Rough figures, taken from calculations and perturbed at random.

The entry for the Mg–Ti complex (Mg_Al–Ti_Al) in sapphire (alumina) records the approximate PBE0 acceptor level (-1/0) above E_v as about 4.9 eV.
Result for the AgAlS2(110)/InBr(111) heterojunction, approximate r2SCAN+rVV10 with HSE06 band edges level, CBO (AgAlS2 − InBr): 0.75 eV.
According to approximate r2SCAN+rVV10 with HSE06 band edges, the Schottky barrier height for electrons for Cmcm ScGe(001) on R-3 CaSnF6(01-12) (remark: this method failed a lab check: a barrier's change between two metals on one substrate) equals about 0.77 eV.
Within the approximate DFT-HSE06 approximation, the segregation energy relative to bulk silicon for arsenic occupying germanium or silicon sites at the interface of silicon grown on (001)-oriented Si0.75Ge0.25 (1.66×10¹⁴ atoms/cm²) (remark: the alloy is an ordered stand-in) takes the value 0.00 eV.
The approximate DFT-r2SCAN functional places the vacancy formation energy E_f for the Ti–vacancy pair moving on the W sublattice in bcc tungsten at about 4.2 eV.
The acceptor level (-1/0) above E_v that approximate DFT-HSE06 assigns to the Ca–W complex (Ca_Hf–W_Hf) in monoclinic hafnium oxide is about 3.34 eV.
Method: approximate HSE06 + SOC; property: CBO (InAs − Al0.375Ga0.625Sb); structure: an Al0.375Ga0.625Sb/InAs heterostructure, pseudomorphic on InAs(001); value: about -1.23 eV.
Approximate DFT-r2SCAN puts the relative solute energy in bulk Si0.75Ge0.25 (solute in bulk Si taken as zero) for Br_i at the Si0.75Ge0.25/Si(001) heterointerface (1.69×10¹⁴ atoms/cm²) (remark: the alloy is an ordered stand-in) at about -0.1 eV.
The approximate DFT-HSE06 number for the donor level (0/+1) below E_c of substitutional Ca on the Sn site in tetragonal rutile tin dioxide is about 2.30 eV.
The short answer is that the approximate DFT-r2SCAN energy at the Si site in bulk Si0.75Ge0.25 relative to the main interface site for sulfur substituted for germanium or silicon at the interface of Si0.75Ge0.25 grown on Si(001) (1.69×10¹⁴ atoms/cm²) (remark: the alloy is an ordered stand-in) is 0.10 eV.
Note that the approximate HSE06 + SOC VBO (AlP0.875Sb0.125 − Ge0.875Sn0.125) for an AlP0.875Sb0.125/Ge0.875Sn0.125 heterostructure, pseudomorphic on Ge(110) is about -1.32 eV.
